Estimates, from a fitted model

# ML-estimated enthalpy of formation [eV/at.]; ML-estimated total thermal conductivity [W/mK]; ML-estimated Debye temperature [K]
NaTeO4: -1.31 3.0 326
Pr2WO6: -3.19 2.5 372
BaGeCl6: -1.79 1.0 205
NI3: 0.35 1.1 102
VP3 (I4/mmm): -0.48 10 532
SeF: -0.97 1.6 148
tetragonal NaReS4 (I4_1/a, no. 88): -0.57 2.1 185
H0.58S1.42Tb: -1.93 2.3 310
Ta6Nb2GeAu3: -0.17 10 246
Na2H2SO5: -1.72 1.6 386
rhombohedral NaZrNO (R3m, no. 160): -2.23 6.6 549
WRh2O6: -1.49 9 451
monoclinic Er2WO6 (C2/c, no. 15): -3.28 2.8 401
SrCrS4: -1.13 1.8 272
CsLa2Br7: -2.32 0.50 149
TlH12Br3O6: -0.90 0.9 206
B2FeNi: -0.33 18 693
Nb0.981Ga0.2B1.8: -0.69 59 756
Co5Sn6: -0.10 6.0 337
Ta7Ni10 (Aea2): -0.28 23 341
GeB6: 0.26 37 628
BePt3I2Cl6: -0.66 1.6 131
KAs2H2F13: -2.24 1.3 206
Na2Nb4O7: -2.50 11 484
YCo0.95Al0.05O3: -2.68 4.5 534
Zn8Ga5: -0.05 55 320
trigonal Rh2CI2 (P-3m1, no. 164): 0.02 4.4 164
Li2C: -0.11 18 619
NaHI2F12: -1.68 0.66 201
TiGe: -0.68 7.8 473
NaAgBrCl: -1.26 0.63 180
Ba2Ca2P2O: -1.82 1.2 290